Estimates, from a fitted model

# ML-estimated band-gap energy [electron volts]; ML-estimated bulk modulus [GPa]
Na4Al2Se5 | 3.3, 26.5
LaTmTeO6 | 4.4, 130
Ba2LaLi0.05Ag4.95S6 | 2.0, 52
BaLi2S3 | 2.5, 36.5
ZnNiSO | 1.7, 80
Eu0.05Ba3.95Fe2S4I5 | 1.9, 29.7
Pb2V3S5O18 | 2.4, 40.0
LiZn2GaS4 | 3.7, 63
Ge0.3Sn0.7Sb4Te7 | 0.35, 34.2
K3Al3Si7S20 | 4.0, 24.9
Ba1.812H2.618Br0.5I0.5 [P-3m1] | 3.1, 26.7
Lu(InSe2)3 | 1.4, 44.8
Mg0.17Ga1.83O3 | 5.1, 191
CdTeBr | 2.2, 23.5
Ga2NiTe0.03S3.97 | 1.5, 41.9
EuHgGeS4 | 2.3, 41.4